Estimates, from a fitted model

# ML-estimated band-gap energy [eV]; ML-estimated Debye characteristic temperature [K]; ML-estimated coefficient of thermal conductivity [W/(cm K)]
Mn0.47Mg0.53GeO2, 2.51 400 0.0275
Ba0.89Ca0.11SnO3, 3.52 518 0.059
KTa3Te2O11.76H0.24, 3.95 319 0.0166
Li2SeS3, 2.21 300 0.0165
Ag2S3, 1.84 180 0.0071
TaCuGeO3F3, 2.52 286 0.0155
orthorhombic NaLa2HO3 (space group #71), 3.96 368 0.0202
Sr2SbN3, 1.82 358 0.0414